Throughout this document, values are a machine-learned model's estimates of what the named functional would produce, not calculations or measurements. Some random noise has been added.

Next is an interstitial zirconium atom paired with a nickel-for-gallium substitution in gallium antimonide-I, where ML-HSE06 puts the binding energy of the complex for neutral pair from neutral constituents (energy released on pairing) at 1.60 eV.
What does ML-HSE06 give for the Eb (> 0 is attractive) for neutral pair from neutral constituents of Br on N's site next to Ga on B's site in h-BN (P63/mmc)? 4.4 eV.
The entry for Ru_i-Ru_i in sinoite (disilicon dinitride oxide) records the ML-HSE06 association energy (neutral pair from neutral constituents, positive = bound) as 2.8 eV.
Note on the $\mathrm{Se_{N}}$–$\mathrm{Te_{N}}$ pair in β-Si$_{3}$N$_{4}$: binding energy E$_{b}$ (neutral defects, positive if bound) with ML-HSE06 is 0.56 eV.
Entry for In on Al's site next to vanadium on Al's site in theta-Al2O3 (C2/m): ML-HSE06 pairing energy (neutral defects, positive = bound) = about 0.9 eV.
